## V$_{3}$U$_{5}$C$_{8}$ (space group P4/mbm, tetragonal)
ML-DFT-r2SCAN results
ρλ figure of merit along the worst transport axis: 40.8 ×10⁻¹⁶ Ω m²

## MgNi$_{6}$P (space group R$\bar{3}$m, rhombohedral)
ML-DFT-r2SCAN results
ρλ figure of merit along the worst transport axis: 14.5 ×10⁻¹⁶ Ω m²

## Hf$_{3}$Ge$_{2}$P (space group Immm, orthorhombic)
ML-DFT-r2SCAN results
ρλ figure of merit along the worst transport axis: 20.1 ×10⁻¹⁶ Ω m²

## Ni$_{6}$YNb (space group C2/m, monoclinic)
ML-DFT-r2SCAN results
ρλ figure of merit along the worst transport axis: 19.2 ×10⁻¹⁶ Ω m²

## Y$_{4}$As$_{2}$PS (space group P2/m, monoclinic)
ML-r2SCAN+rVV10 results
ρλ figure of merit along the worst transport axis: 26.8 ×10⁻¹⁶ Ω m²

## SnLa$_{2}$P (space group Cmmm, orthorhombic)
ML-r2SCAN+rVV10 results
ρλ figure of merit along the worst transport axis: 61 ×10⁻¹⁶ Ω m²

## ZnNbTi$_{2}$As (space group P4/mmm, tetragonal)
ML-DFT-r2SCAN results
ρλ figure of merit along the worst transport axis: 29.4 ×10⁻¹⁶ Ω m²

## AuLa$_{5}$S$_{4}$ (space group I4/m, tetragonal)
ML-r2SCAN+rVV10 results
ρλ figure of merit along the worst transport axis: 47.5 ×10⁻¹⁶ Ω m²